Estimates, from a fitted model

For each compound: ML-estimated refractive index n; ML-estimated point of fusion [K]; ML-estimated incompressibility [GPa]; ML-estimated Young's modulus [GPa]
RbVH₂O₄, 1.70 713 26 31
F1.4Br0.6, 1.64 259 11 18
Ga0.8775Al0.0975Mn0.018Mg0.005Ca0.002CO3, 1.75 1135 110 120
Fe₃HoNa₃Rb₉I₂₁, 1.87 716 13 16
Zr₀.₉₈Ge₀.₀₂Br₃.₂₃, 1.21 820 15 22
F-43m Be0.91Zn0.09Se, 2.39 1881 90 120
PtZn₂Rb₄F₁₂, 1.52 989 45 56
ZrCaB₂O₆, 1.81 1869 120 160
monoclinic Ag₂K₂SO₅ (P2₁), 1.68 932 40 33
Rb2LaBr2F7, 1.52 687 23 27
Ba3CaNiGe5O15, 1.78 1682 90 100
Ni(HSe)2, 2.88 782 30 39
GdFe₃B₄S₁₂, 2.66 1244 61 68
V₂MnO₇, 2.19 1124 52 80
Ca₂ZnSe₃O₉, 1.78 1068 47 63
Y4(GeS4)3, 2.40 1397 51 65
GdNaPHO₅, 1.69 1285 80 100
ScBr₃, 1.98 1009 15 26
KGaC2O6, 1.64 1090 59 80
Cs2SbO3, 1.80 1088 31 35
monoclinic GaTaCa₄O₈ (P2₁/c), 1.93 2061 130 170
FeKGe₃O₈, 1.74 1381 61 75
Na0.99Ag0.01Br, 1.63 983 20 28
KSb₂AgC₂, 2.43 752 21 29